Surrogate-model predictions

| Compound | Symmetry | System | Method | Result |
|---|---|---|---|---|
| monoclinic HfO2 | - | Be-Nb pair (Be_Hf–Nb_Hf) | ML-predicted HSE06 hybrid DFT | binding energy of the complex (positive means attraction) for Be_Hf[0] + Nb_Hf[1+] -> (Be_Hf-Nb_Hf)[1+] 0.37 eV |
| 4H-SiC | #186 | La-Se pair (La_Si–Se_Si) | ML-HSE06 hybrid DFT | binding energy of the complex (positive means attraction) for neutral defects 1.98 eV |
| diamond cubic Si | Fd-3m | P on Si's site next to interstitial Cu | ML-HSE06 hybrid DFT | binding energy of the complex (positive means attraction) for Fermi energy at the conduction band edge 0.45 eV |
| Ge | - | Si-Be pair (Si_Ge–Be_i) | ML-HSE06 hybrid DFT | binding energy of the complex (positive means attraction) for Si_Ge[0] + Be_i[0] -> (Si_Ge-Be_i)[0] 0.26 eV |